{"formula": "CaHf(PO4)2", "sg": "P-1, no. 2", "case": "neutral Hf vacancy, Hf-rich", "xc": "ML-r2SCAN meta-GGA", "formation energy [eV]": 16.49}
{"formula": "SnAs2O7", "sg": "C2", "case": "neutral O vacancy, O-rich", "xc": "ML-r2SCAN meta-GGA", "formation energy [eV]": 2.20}
{"formula": "ZrTa2B3", "sg": "Immm, no. 71", "case": "neutral B vacancy, B-rich", "xc": "ML-r2SCAN meta-GGA", "formation energy [eV]": 2.55}
{"formula": "Sc3MnO", "sg": "Pm-3m, no. 221", "case": "neutral Mn vacancy, Mn-rich", "xc": "ML-r2SCAN meta-GGA", "formation energy [eV]": 1.10}
{"formula": "Re2La3Se3", "sg": "Pmn21", "case": "neutral La vacancy, La-rich", "xc": "ML-r2SCAN+rVV10", "formation energy [eV]": 3.70}
{"formula": "ZnNb3C3", "sg": "I4_132, no. 214", "case": "neutral C vacancy, C-rich", "xc": "ML-r2SCAN meta-GGA", "formation energy [eV]": 0.89}
{"formula": "Ba6Sc4Bi5Te2P3", "sg": "P1, no. 1", "case": "neutral Ba vacancy, Ba-rich", "xc": "ML-r2SCAN+rVV10", "formation energy [eV]": 4.06}
{"formula": "Ti4Ir3Cu", "sg": "Fmmm, no. 69", "case": "neutral Ir vacancy, Ir-rich", "xc": "ML-r2SCAN meta-GGA", "formation energy [eV]": 2.62}
{"formula": "AgNiSe3", "sg": "C2/m, no. 12", "case": "neutral Se vacancy, Se-rich", "xc": "ML-r2SCAN meta-GGA", "formation energy [eV]": 0.98}
{"formula": "KBe5Al4B11O28", "sg": "P2, no. 3", "case": "neutral O vacancy, O-rich", "xc": "ML-r2SCAN meta-GGA", "formation energy [eV]": 6.72}
{"formula": "Ca2In3As", "sg": "Fmmm, no. 69", "case": "neutral Ca vacancy, Ca-rich", "xc": "ML-r2SCAN meta-GGA", "formation energy [eV]": 2.20}
{"formula": "AgBiO2", "sg": "C2/c", "case": "neutral O vacancy, O-rich", "xc": "ML-r2SCAN meta-GGA", "formation energy [eV]": 2.67}
{"formula": "Fe3B2N4", "sg": "P63/mmc", "case": "neutral N vacancy, N-rich", "xc": "ML-r2SCAN meta-GGA", "formation energy [eV]": 1.91}
{"formula": "Ca2FeScO6", "sg": "P2_1/c, no. 14", "case": "neutral O vacancy, O-rich", "xc": "ML-r2SCAN+U", "formation energy [eV]": 2.08}
{"formula": "Ca2CdTe3", "sg": "Pnma, no. 62", "case": "neutral Te vacancy, Te-rich", "xc": "ML-r2SCAN+rVV10", "formation energy [eV]": 2.44}
{"formula": "SrMg3SiN4", "sg": "I41/a", "case": "neutral N vacancy, N-rich", "xc": "ML-r2SCAN meta-GGA", "formation energy [eV]": 4.64}